Rough figures, taken from calculations and perturbed at random

With approximate HSE06, we obtain for the nearest-neighbour configuration of one Li atom in an interstitial position and Hf substituting for Si in α-quartz SiO2 a binding energy when E_F lies at mid-gap of -0.33 eV. With approximate HSE06, we obtain for F on O's site next to N on O's site in monoclinic HfO2 (remark: at or just beyond a band edge in HSE06) a distance of the -1/-2 level below the conduction band of -0.37 eV. With approximate HSE06, we obtain for a complex of an extra Fe atom between lattice sites and Zn at a site normally held by Si at nearest-neighbour separation in silicon a fixed-charge binding energy (q = 0) of 1.43 eV. With approximate HSE06, we obtain for substitutional titanium on the aluminum sublattice beside gallium on the aluminum site in corundum (Al2O3) (remark: some electrons of Ga_Al(-2) may be the host's own) a binding energy of the -3 complex of -0.76 eV. Calculations on the nearest-neighbour configuration of a vacancy on the In sublattice and Sn substituting for Ga in crystalline InGaZnO4, with Ga and Zn ordered in rows with approximate HSE06 (remark: the host may rearrange around Sn_Ga–v_In(+1); Sn_Ga–v_In can rearrange into a lower defect; the host may rearrange around v_In(0)) yield a binding energy (positive if they attract) (Sn_Ga(+1) + v_In(0) → Sn_Ga–v_In(+1)) of 0 eV. Calculations on Si substituting for Ge directly beside the C_Ge substitutional defect in germanium with approximate HSE06 yield a complex binding energy with E_F at the valence band's top of 0.51 eV. Calculations on Sn_int carrying total charge 0 in Sc2O3 (bixbyite) with approximate r2SCAN yield a migration enthalpy (in all three dimensions) of 2.74 eV. With approximate HSE06, we obtain for the Al_Si-Ti_Hf complex in hafnon, HfSiO4 a binding energy of the -1 complex of 0.95 eV.